Estimated by a model fitted to DFT

{"formula": "tetragonal YSi₂ (001) on top of SmRh (100)", "xc": "ML-predicted r2SCAN+rVV10", "work of separation [J/m²]": 4.15}